Rough figures, taken from calculations and perturbed at random.

Note on H in an interstitial position in hexagonal lanthanum oxide (P-3m1): metastable transition level below conduction band (0/-1) with approximate DFT-HSE06 is 3.8 eV.
With the approximate DFT-HSE06 functional, the metastable transition level below conduction band (+1/0) for interstitial H in hexagonal La2O3 (P-3m1) works out to 0.76 eV.
For the metastable transition level below conduction band (+1/0) for the H-vacancy pair (H_{i}–V_{O}) in quartz (silica) (P3_221), the approximate DFT-HSE06 value is about 2.72 eV.
Turning to the W-Si pair (W_{Hf}–Si_{Hf}) in ordered Hf0.5Zr0.5O2 (Pc, an ordered alloy) (remark: some electrons of Si_Hf–W_Hf(-3) may be the host's own), the approximate DFT-HSE06 metastable transition level below conduction band (-3/-4) amounts to -0.17 eV.
Within approximate DFT-HSE06, the metastable transition level below conduction band (-2/-3) for the Ga-Be pair (Ga_{Sb}–Be_{Ga}) in zinc-blende gallium antimonide (F-43m) comes to -0.27 eV.
Using approximate DFT-HSE06, we find that the metastable transition level below conduction band (-2/-3) for F on O's site next to P on Si's site in Si2N2O (Cmc21) is -0.18 eV.
Based on approximate DFT-HSE06, the metastable transition level below conduction band (+3/+2) for the N-Fe pair (N_{O}–Fe_{Ga}) in β-gallium oxide (C2/m) (remark: Fe_Ga–N_O(+2) has rearranged away from the named sites; the host may rearrange around Fe_Ga–N_O(+2)) is estimated at about 2.98 eV.
The approximate DFT-HSE06 data give the metastable transition level below conduction band (-1/-2) for the N-N pair (N_{O}–N_{O}) in rhombohedral perovskite lanthanum aluminate as about 2.53 eV.
